Formula & Space group & Method & Hole mass (along c) [m_e] \\
\hline
NiMnMo$_2$O$_8$ & R3 & ML-r²SCAN+U & 16.6 \\
cerium oxyselenide & I4/mmm & ML-DFT (r2SCAN) & 14.6 \\
Hg6Ge2O7 & C2/m & ML-DFT (r2SCAN) & 0.80 \\
niobium thallium platinum fluoride Nb$_4$Tl$_2$PtF$_{26}$ & P1 & ML-DFT (r2SCAN) & 26.6 \\